# Output of a DFT surrogate for real and hypothetical materials

Formula  Symmetry  Case  Functional  Remark  Result
SSc2Se2  R-3m, No. 166  -  ML-r²SCAN+rVV10  -  equivalent Debye temperature for the first phonon frequency moment 354 K
ZnNi2Ag  P4/mmm  -  ML-DFT-r2SCAN  -  LSPR quality factor −ε′/ε″ (λ = 633 nm) 0.5
La2ZnGa6Ir2  P4/mmm  -  ML-DFT-r2SCAN  -  bulk modulus of elasticity 95 GPa
Ga7La2Ni3RuV5  P1, No. 1  -  ML-DFT-r2SCAN  -  luminous transmittance of a 10 nm thick film 20 %
CuS2  Pa-3  -  ML-DFT-r2SCAN  -  maximum phonon gap width Δω_max 196 cm-1
GeMnS3  P21/c, No. 14  Ge-on-Mn antisite (GeMn), in the growth that favours it most  ML-r²SCAN+rVV10 with HSE06 band edges  further charges may be stable  defect formation energy of the -1 charge state for E_F at the valence band edge 2.8 eV
La6RhGa2  Amm2  -  ML-DFT-r2SCAN  -  largest intraband plasma frequency 2.1 eV
hafnium iron aluminum nitride (Hf4Fe2Al3N3)  C2/c, No. 15  -  ML-DFT-r2SCAN  -  electrical resistivity times electron mean free path (ρ·λ) for transport along the best axis 27 ×10⁻¹⁶ Ω m²
Cu2Sn3O8  C2/m  -  ML-DFT-r2SCAN  -  Curie–Weiss θ -32 K
intermetallic Ti7CrNi14Rh8  P4/mmm, No. 123  -  ML-DFT-r2SCAN  -  reflectance at 550 nm 65 %
Co4Pd2Ru4Ti5W  Cmm2, No. 35  -  ML-DFT-r2SCAN  probably metallic, and in good metals electrons carry most of the heat  glass limit of κ_lat 1.2 W/(m K)
niobium aluminum oxide (Nb3AlO8)  R-3m, No. 166  -  ML-r²SCAN+rVV10  -  universal anisotropy factor A_U 1.4
gallium tantalum nitride (GaTaN3)  P21/c, No. 14  -  ML-DFT-r2SCAN  -  spin-orbit-corrected cohesive energy E_coh 5.6 eV atom⁻¹
ScRh2Ir3  P4/mmm  -  ML-DFT-r2SCAN  -  v_l 5.4 km/s
C4H10CaLa2O10  C2/c, No. 15  -  ML-r²SCAN+rVV10 shifted to the HSE06 gap  -  predicted absorption onset energy minus bandgap 0.13 eV
Pt(111) on VB(101) (CrB structure)  -  -  ML-r²SCAN+rVV10  this method failed a lab check  contact angle 0 deg